Estimates from a network trained on simulations for known or invented materials (not calculations):

Co2O7Sc2 (P-1, triclinic), (010) surface, from the bulk band edges / ML-r²SCAN+U / VBM depth below vacuum: 6.6 eV
B3AsO6 (Cc), neutral O vacancy, O-rich / ML-DFT (r2SCAN) / E_form: 4.3 eV
AgBr6Cs2Sb (Fm-3m, cubic) / ML-r²SCAN+rVV10 / enthalpy of formation: -1.2 eV atom⁻¹
Re(0001) on KCl(110) (rock salt structure) / ML-r²SCAN+rVV10 with HSE06 band edges / n-type barrier height: 2.5 eV
BaHfP2 (P6_2, hexagonal) / ML-DFT (r2SCAN) / modulus of rigidity (G): 30 GPa
CoK2NpO6 (P312, trigonal) / ML-r²SCAN+U and PBEsol+U / εs: 12
β-(AlxGa1−x)2O3 (x = 0.625)/β-(AlxGa1−x)2O3 (x = 0.75) heterojunction (substrate: β-Ga2O3(010)) / an ML model of a dielectric-dependent hybrid + SOC (remark: this method failed a lab check) / conduction band offset ΔEc (positive if lower in β-Al1.25Ga0.75O3): 0.2 eV
C12H12Br2N8 (C2/c, monoclinic) / ML-r²SCAN+rVV10 / electron effective mass m*: 5 mₑ
amorphous Y0.41Ti0.37Ba0.22O1.57 / ML-r²SCAN with HSE06's shift (remark: a learned potential made the glass; this method failed a lab check) / estimated optical band gap (Tauc): 4.7 eV
amorphous Si86Y14 oxynitride with 55% N / ML-DFT (r2SCAN) (remark: a learned potential made the glass) / static dielectric constant ε0: 9
solid solution of copper in rhodium at a temperature of 650 K / ML-DFT (r2SCAN) / intergranular segregation free energy: -0.2 eV
MgP4 (P2_1/c, monoclinic), (100) surface / ML-DFT (r2SCAN) / E_surf: 0.7 J m⁻²